Rough figures, taken from calculations and perturbed at random

α-quartz SiO2, nearest-neighbour configuration of a single K interstitial and the B-on-Si substitution / approximate HSE06 / transition level below conduction band (+1/0): 5.97 eV
wurtzite GaN (space group P63mc), Sc_Ga substitutional defect and the Ga vacancy on neighbouring sites / approximate HSE06 (remark: Sc_Ga–v_Ga can rearrange into a lower defect) / E_C − ε(+1/0): 2.77 eV
monoclinic HfO2 (space group P21/c), N_O-Sc_Hf pair / approximate HSE06 (remark: N_O–Sc_Hf(+3) has rearranged away from the named sites) / transition level below conduction band (+3/+2): 3.97 eV
4H-SiC (space group P63mc), Mg at a Si site paired with an O interstitial / approximate HSE06 / charge transition level (-1/-2) below the conduction band minimum: 0.81 eV